Machine-learning estimates, not calculations

According to ML-HSE, Be on Ga's site next to Mo on Ga's site in beta-Ga2O3 (C2/m) has an association energy for neutral pair from neutral constituents (energy cost of separating the pair) of 2.5 eV. At the ML-predicted HSE level, As on N's site next to Hf on Ga's site in wurtzite GaN (P63mc) (remark: shallow levels aren't counted) shows an E(2+/+) - E_VBM of 0.04 eV. According to ML-HSE, In on Si's site next to Zn on Si's site in diamond cubic Si (Fd-3m) (remark: shallow levels aren't counted) has an E_CBM - E(0/−) of 0.63 eV. At the estimated r²SCAN level, Brᵢ migration in YF₃ (Pnma) (orthorhombic, q = +3) shows a migration barrier of 1.62 eV.